Surrogate-model predictions

alpha-Al2O3 (space group R-3c), complex of a calcium atom occupying an aluminum site and a tellurium atom occupying an oxygen site
functional: surrogate HSE06
remark: shallow levels aren't counted
+3/+2 charge-state transition energy above the VBM: 1.34 eV

polar orthorhombic HfO2, substitutional Si on the O site and an extra Ni atom between lattice sites on neighbouring sites
functional: surrogate HSE06
remark: shallow levels aren't counted
0/-1 ionization level above the VBM: 3.6 eV

silicon, Ag replacing a Si atom next to a Mn atom at an interstitial site
functional: ML-predicted HSE06
remark: shallow levels aren't counted
transition level above valence band (0/-1): 0.97 eV

4H-SiC (space group P63mc), Sc on Si's site next to interstitial Cr
functional: ML-HSE06
remark: shallow levels aren't counted
thermodynamic +1/0 level above the valence band: 1.58 eV

β-Ga2O3, nearest-neighbor pair of Y substituting for Ga and Mo replacing a Ga atom
functional: estimated HSE06
remark: shallow levels aren't counted
energy of the +3/+2 transition above the valence band top: 1.35 eV